## 72.6SiO2-14Sc2O3-13.4Ta2O5 glass (mol%)
an ML model of a learned potential results
density: 3.61 g/cm^3